# Properties predicted by machine learning (not first-principles results)

ML-r2SCAN+rVV10 and r2SCAN predicts that K2PdP2 (space group Cmcm) has a centre of the most intense infrared absorption band of 384 cm⁻¹.

ML-r2SCAN meta-GGA gives Rb3Li4V3Mo3O22 (space group Pnma) a centre of the most intense infrared absorption band of 807 cm⁻¹.

ML-r2SCAN and HSE06 gives EuPtF7 (space group P21) a centre of the most intense infrared absorption band of 569 cm⁻¹.

ML-r2SCAN+U and HSE06 gives NaAg3O4 (space group P2/m) a centre of the most intense infrared absorption band of 499 cm⁻¹.

ML-r2SCAN meta-GGA predicts that Sr2Hf11O24 (space group P1) has a centre of the most intense infrared absorption band of 322 cm⁻¹.

ML-r2SCAN meta-GGA predicts that NOF3 (space group P212121) has a centre of the most intense infrared absorption band of 1556 cm⁻¹.

ML-r2SCAN meta-GGA gives La3InAt4O4 (space group C2/m) a centre of the most intense infrared absorption band of 320 cm⁻¹.

ML-r2SCAN+rVV10 and r2SCAN predicts that ZnSb2O3Br2 (space group Pnma) has a centre of the most intense infrared absorption band of 522 cm⁻¹.

ML-r2SCAN+rVV10 and r2SCAN gives Ga2InAsS3 (space group Cm) a centre of the most intense infrared absorption band of 306 cm⁻¹.

ML-r2SCAN meta-GGA gives Ba6Ga4As4RuF24 (space group P-1) a centre of the most intense infrared absorption band of 374 cm⁻¹.

ML-r2SCAN+rVV10 and r2SCAN gives SrLaCuSe2S (space group P-1) a centre of the most intense infrared absorption band of 188 cm⁻¹.

ML-r2SCAN+U and HSE06 predicts that CuAlO3 (space group P-1) has a centre of the most intense infrared absorption band of 599 cm⁻¹.

ML-r2SCAN meta-GGA gives RbMn2NiO10F (space group P312) a centre of the most intense infrared absorption band of 803 cm⁻¹.

ML-r2SCAN+U and HSE06 predicts that YCr2MoO6 (space group C2/c) has a centre of the most intense infrared absorption band of 477 cm⁻¹.

ML-PBEsol+U gives SrMgO2 (space group Cmcm) a centre of the most intense infrared absorption band of 420 cm⁻¹.

ML-r2SCAN+rVV10 and r2SCAN gives GaO2 (space group P-1) a centre of the most intense infrared absorption band of 444 cm⁻¹.